Estimates, from a fitted model

# ML-estimated out-of-plane lattice constant [Angstrom]; ML-estimated volume per atom V₀ [Å³]; ML-estimated Debye temperature [K]
CdScPO (R3m, rhombohedral), 25.88 16.55 354
MnNi5As (P4/mmm), 5.44 11.93 361
Mg2Si0.216B2P0.504Ir5 (P4/mbm), 3.217 12.59 355
Fe₇BI₁₂ (R3̄, rhombohedral), 9.80 31.0 128
CrFeSe₀.₉₇S₀.₀₃O₆ (P4₂/mnm, tetragonal), 10.72 10.76 560
BaY0.2Gd0.8Mn2O5 (P4/nmm), 8.48 13.20 397
lithium cobalt manganese oxide (Li₀.₉₄Co₀.₈Mn₀.₂O₂) (R3̄m, rhombohedral), 15.77 8.33 582
MgNiHSi (P4/nmm, tetragonal), 7.92 11.97 498
Dy-Y-In compound Dy₂Y₂In (P4/mbm, tetragonal), 5.95 29.5 204
praseodymium hafnium hydride (PrHf₃H₁₅) (R3m, rhombohedral), 10.06 8.70 425
Hf-Ta compound Hf₀.₃Ta₀.₇ (P6₃/mmc, hexagonal), 11.15 19.58 198
Cs₃K(MoO₄)₂ (P3̄m1, trigonal), 9.41 21.3 201
gadolinium antimonide (GdSb₂) (P4/nmm, tetragonal), 8.54 27.3 210
Sr14Ge3Sb12 (R3), 11.86 33.7 213
zinc silicide (Zn₀.₉₅Si₀.₀₅) (P6₃/mmc, hexagonal), 6.17 15.13 324
SrSbTe2F (P4/nmm), 12.93 27.8 179
neodymium indium antimonide (NdInSb₂) (I4₁/amd, tetragonal), 9.10 28.2 213
manganese iron germanide (MnFeGe) (P4/nmm, tetragonal), 4.282 13.05 380
Fe₃SeP₀.₅V₁.₅Ba₃O₁₄ (P321, trigonal), 7.47 14.48 349
lithium calcium iridium oxide (LiCa₃IrO₆) (R3̄c, rhombohedral), 11.58 11.92 408
lanthanum thulium vanadium oxide (LaTmV₂O₈) (I4₁/amd, tetragonal), 6.54 13.94 387
Pt0.51Pd0.49S (P42/mmc), 8.25 18.16 237
Se₅Mg₃ (P6₃/mcm, hexagonal), 9.37 22.6 284
Pr2Pd2S2O3 (I4/mmm), 11.89 16.44 318
cerium bismuth chloride (Ce₉Bi₁₆Cl₃) (P6₃/m, hexagonal), 6.31 30.3 160
rubidium zinc fluoride (Rb₂ZnF₄) (I4/mmm, tetragonal), 15.18 16.90 289
cobalt zirconium tin selenide (Co₀.₂₅Zr₀.₁Sn₀.₉Se₂) (P3̄m1, trigonal), 16.18 24.9 200
niobium rhenium boride (Nb₂ReB₂) (P4/mbm, tetragonal), 3.550 11.87 571
Te₂Br₉O₃ (P6₃/mmc, hexagonal), 8.24 30.0 119
Ti2.84Zr0.16SiC2 (P63/mmc), 18.25 12.16 769
praseodymium ruthenium silicide (Pr₂₆Ru₈Si₉) (P4/mbm, tetragonal), 7.37 26.1 196
CeSiHRh (P4/nmm), 8.40 16.07 299